Estimated by a model fitted to DFT

Q: What does surrogate HSE06 give for the vanadium interstitial adjacent to the copper interstitial in silicon (Si) (remark: shallow levels aren't counted)?
A: The (+/0) donor level above the valence band is 0.69 eV.

Q: What does ML-estimated HSE06 give for the vacancy–phosphorus complex (V_O–P_O) in monoclinic hafnia [P21/c, monoclinic]?
A: The pair binding energy (energy cost of separating the pair) for (P_O–V_O)^{•••••••} formed from P_O^{•••••} + V_O^{••} is -1.29 eV.

Task: estimate the ML-predicted HSE06 result for the sodium–calcium complex (Na_i–Ca_Al) in theta-aluminum oxide [C2/m, monoclinic].
Answer: pair binding energy (energy cost of separating the pair) for (Ca_Al–Na_i)^{••} formed from Ca_Al^{•} + Na_i^{•} -0.02 eV

Task: estimate the surrogate HSE06 result for the chlorine–aluminum complex (Cl_C–Al_Si) in 4H-silicon carbide.
Answer: pair binding energy (energy cost of separating the pair) for neutral defects 3.68 eV

Task: estimate the ML-predicted HSE06 result for the zinc–niobium complex (Zn_Zr–Nb_Zr) in monoclinic zirconium dioxide [P21/c, monoclinic] (remark: shallow levels aren't counted).
Answer: (0/-) acceptor level above the valence band 1.03 eV

Q: What does ML-predicted HSE06 give for As on N's site next to F on N's site in h-BN [P63/mmc] (remark: shallow levels aren't counted)?
A: The (0/-) acceptor level below the conduction band is 0.63 eV.

Q: What does ML-estimated HSE06 give for Te on As's site next to Ti on Ga's site in zinc-blende GaAs [F-43m]?
A: The pair binding energy (energy cost of separating the pair) for (Te_As–Ti_Ga)^{•} formed from Te_As^{•} + Ti_Ga^{×} is 0.15 eV.

Q: What does ML-estimated HSE06 give for Hf on Ga's site next to Sn on Ga's site in wurtzite GaN [P63mc]?
A: The pair binding energy (energy cost of separating the pair) for (Hf_Ga–Sn_Ga)^{×} formed from Hf_Ga^{•} + Sn_Ga^{•} + 2 e⁻ is -0.31 eV.

Task: estimate the surrogate HSE06 result for the oxygen–lithium complex (O_i–Li_i) in monoclinic gallium(III) oxide.
Answer: pair binding energy (energy cost of separating the pair) for (Li_i–O_i)^{••} formed from Li_i^{•} + O_i^{•} -0.18 eV